Estimated by a model fitted to DFT

surrogate HSE06 predicts that a nearest-neighbor pair of tantalum in place of one hafnium atom and rhenium substituting for hafnium in m-HfO2 (remark: shallow levels aren't counted) has an energy of the +4/+3 transition above the valence band top of 1.72 eV. ML-estimated HSE06 predicts that Au migration by the interstitial mechanism in HfSiO4 in I41/amd (zircon-type, charge +2) has an activation energy for migration of 0.56 eV. estimated r2SCAN predicts that interstitial C atoms carrying total charge +4 in cuprite Cu2O has a migration barrier of 1.17 eV. ML-HSE06 gives the nearest-neighbour configuration of the Hf_In substitutional defect and an interstitial Li atom in bixbyite In2O3 a Fermi-level-dependent binding energy at mid-gap of -0.34 eV. ML-predicted HSE06 predicts that the Sn_Al-O_i complex in alpha-Al2O3 in R-3c has a binding energy (attraction positive) for Sn_Al(-1) + O_i(-2) → Sn_Al–O_i(-3) of 0.12 eV. estimated HSE06 gives a Ni atom occupying a C site next to a Cl_i interstitial in cubic diamond (C) a reaction energy gain for Ni_C(-1) + Cl_i(+1) → Ni_C–Cl_i(0) of 3.68 eV. surrogate HSE06 gives Ba on the In sublattice in the first coordination shell of N at a site normally held by P in zinc-blende InP a pair binding energy at total charge 0 of 0.76 eV. surrogate HSE06 predicts that the W_Ga-Li_i complex in hexagonal GaN has a defect-pair binding energy for W_Ga(0) + Li_i(+1) → W_Ga–Li_i(+1) of 0.27 eV. estimated HSE06 predicts that barium migration by the interstitial mechanism in AlAs in F-43m (zinc-blende, charge +2) has an energy barrier for diffusion (excluding formation) of 1.44 eV. ML-predicted HSE06 predicts that Re on Zn's site next to interstitial Cu in zincite (ZnO) has an association energy for Re_Zn(+1) + Cu_i(+1) + e⁻ → Re_Zn–Cu_i(+1) of -0.03 eV. surrogate HSE06 predicts that the Li_Ga-Na_Ga pair in beta-Ga2O3 in C2/m (remark: shallow levels aren't counted) has a (+1/0) level measured from the valence band maximum of 0.88 eV. surrogate HSE06 predicts that N on O's site next to interstitial F in periclase (MgO) (remark: shallow levels aren't counted) has a +1/0 level, VBM-referenced of 1.41 eV. estimated r2SCAN gives Fe migration by the interstitial mechanism in SnO2 in P42/mnm (rutile, charge +1) a long-range migration barrier of 0.23 eV. ML-predicted r2SCAN predicts that substitutional C on the As sublattice diffusing with a As vacancy, q = +2 in GaAs in F-43m (zinc-blende) has a migration barrier of 2.18 eV. ML-predicted HSE06 predicts that a nearest-neighbor pair of lithium in place of one zirconium atom and carbon on the oxygen site in zircon, ZrSiO4 has a binding energy (positive if they attract) (between neutral defects) of 8.01 eV. ML-HSE06 predicts that a nearest-neighbor pair of Sb substituting for Si and Ag replacing a Si atom in diamond cubic Si has a charge-neutral pair binding energy of 1.12 eV. ML-HSE06 predicts that a H_i interstitial beside substitutional iron on the silicon sublattice in α-quartz SiO2 in P3221 (remark: shallow levels aren't counted) has a ε(+1/0) − E_V of 0.88 eV. estimated HSE06 predicts that Ga occupying one Ca site directly beside a vacant F site in alpha-CaF2 has an energy gain upon Ga_Ca(-1) + v_F(+1) → Ga_Ca–v_F(0) of 1.49 eV. ML-HSE06 predicts that the nearest-neighbour pair of Re on the Zn sublattice and one Ga atom in place of a host Zn atom in cubic ZnS has a binding energy (positive if they attract) (Fermi level at the valence band's top) of -0.71 eV. ML-predicted r2SCAN gives interstitial Ru atoms with charge +1 in cubic BN a rate-limiting migration barrier of 1.89 eV. ML-estimated r2SCAN predicts that Pd(i) carrying total charge +3 in TiO2 in P42/mnm (rutile) has a kinetic barrier to long-range diffusion of 0.86 eV. surrogate HSE06 predicts that the Fe-on-Ga substitution and Zr occupying one Zn site on neighbouring sites in InGaZnO4 in P2/m (an ordered alloy) (remark: shallow levels aren't counted) has a location of ε(+2/+1) above the valence band edge of 1.94 eV. ML-predicted HSE06 predicts that the In_Al-Mg_Al pair in wurtzite AlN has a charge-conserving binding energy for In_Al(0) + Mg_Al(-1) → In_Al–Mg_Al(-1) of -0.05 eV. ML-estimated r2SCAN gives interstitially diffusing Fe, q = +2 in Sc2O3 in Ia-3 (bixbyite) a migration barrier of 1.46 eV. ML-predicted HSE06 predicts that Ge replacing a Zr atom paired with interstitial Mn in monoclinic ZrO2 (remark: shallow levels aren't counted) has a +4/+3 thermodynamic level (from VBM) of 1.2 eV. estimated HSE06 predicts that a nearest-neighbor pair of a H_i interstitial and substitutional sulfur on the silicon sublattice in 4H-SiC has a binding energy when E_F lies at the conduction band's bottom of 0.79 eV. ML-HSE06 predicts that a single W atom replacing In and one W atom in place of a host Ga atom side by side in CuAu-I ordered InGaAs2 in P-4m2 (an ordered alloy) has a binding energy associated with W_Ga(+1) + W_In(+1) + e⁻ → W_Ga–W_In(+1) of -0.02 eV. ML-HSE06 predicts that the Re_Si-V_Si pair in beta-Si3N4 in P63/m has a binding energy (positive if they attract) (Fermi level at the conduction band's bottom) of -1.43 eV. ML-estimated HSE06 predicts that a nearest-neighbor pair of a N_i interstitial and a Ga_Ge substitution in diamond-cubic Ge in Fd-3m has a binding energy (attraction positive) for Ga_Ge(-1) + N_i(0) → Ga_Ge–N_i(-1) of 0.32 eV. surrogate HSE06 predicts that a nearest-neighbor pair of an extra, interstitial F atom and a missing Cd atom in zinc-blende CdTe in F-43m (remark: shallow levels aren't counted) has a ε(+1/-1) − E_V of 0.3 eV. ML-predicted r2SCAN predicts that the Cd_Si-V_Si pair in TiSi2 in Fddd (C54) has a migration barrier of 1.36 eV. ML-r2SCAN gives Ti migration by the vacancy mechanism in BAs in F-43m (zinc-blende, on B's site, paired with a vacancy of B, charge +1) a rate-limiting migration barrier of 3.84 eV.